amorphous gallium yttrium oxide (Y/(Ga+Y) = 0.06) | ML-r²SCAN with HSE06's shift (remark: a learned potential made the glass; this method failed a lab check) | estimated Tauc gap 3.48 eV
amorphous As77B23 oxynitride with 48% N | ML-r²SCAN with HSE06's shift (remark: a learned potential made the glass; this method failed a lab check) | estimated Tauc gap 3.31 eV
amorphous LuSrTiO$_{x}$ (Lu:Sr:Ti = 77:12:11) | ML-r²SCAN with HSE06's shift (remark: a learned potential made the glass; this method failed a lab check) | estimated Tauc gap 4.47 eV
amorphous Hf-Al-Ba-O-N (cation ratio Hf:Al:Ba = 44:29:27, N/(N+O) = 0.17) | ML-r²SCAN with HSE06's shift (remark: a learned potential made the glass; this method failed a lab check) | estimated Tauc gap 4.14 eV
amorphous Bi35La32Ni17Nb16 oxide | ML-r²SCAN with HSE06's shift (remark: a learned potential made the glass; this method failed a lab check) | estimated Tauc gap 3.56 eV
amorphous Sn42In24Zn19Zr15 oxide | ML-r²SCAN with HSE06's shift (remark: a learned potential made the glass; this method failed a lab check) | estimated Tauc gap 2.73 eV
amorphous Te$_{0.68}$Nb$_{0.18}$Al$_{0.14}$O$_{x}$ | ML-r²SCAN with HSE06's shift (remark: a learned potential made the glass; this method failed a lab check) | estimated Tauc gap 3.67 eV
amorphous Si61Ca21Al18 oxynitride with 40% N | ML-r²SCAN with HSE06's shift (remark: a learned potential made the glass; this method failed a lab check) | estimated Tauc gap 5.24 eV
amorphous Ge–Te–Se (56 at.% Ge, 32 at.% Te and 12 at.% Se) | ML-r²SCAN with HSE06's shift (remark: a learned potential made the glass; this method failed a lab check) | estimated Tauc gap 0.39 eV
amorphous B-Al-Ca-O-N (cation ratio B:Al:Ca = 61:20:19, N/(N+O) = 0.29) | ML-r²SCAN with HSE06's shift (remark: a learned potential made the glass; this method failed a lab check) | estimated Tauc gap 5.25 eV
amorphous Ti$_{0.61}$Ge$_{0.31}$Nb$_{0.08}$O$_{x}$ | ML-r²SCAN with HSE06's shift (remark: a learned potential made the glass; this method failed a lab check) | estimated Tauc gap 4.23 eV
amorphous Al$_{0.48}$Ta$_{0.36}$Zn$_{0.16}$O$_{x}$ | ML-r²SCAN with HSE06's shift (remark: a learned potential made the glass; this method failed a lab check) | estimated Tauc gap 4.94 eV
amorphous Co76Ga24 oxide | ML-r²SCAN with HSE06's shift (remark: a learned potential made the glass; this method failed a lab check) | estimated Tauc gap 3.71 eV
amorphous La-Zr-O-N (cation ratio La:Zr = 85:15, N/(N+O) = 0.48) | ML-r²SCAN with HSE06's shift (remark: a learned potential made the glass; this method failed a lab check) | estimated Tauc gap 2.74 eV
amorphous ScPO$_{x}$ (Sc:P = 85:15) | ML-r²SCAN with HSE06's shift (remark: a learned potential made the glass; this method failed a lab check) | estimated Tauc gap 5.56 eV
amorphous Ta–Se (8 at.% Ta and 92 at.% Se) | ML-r²SCAN with HSE06's shift (remark: a learned potential made the glass; this method failed a lab check) | estimated Tauc gap 1.40 eV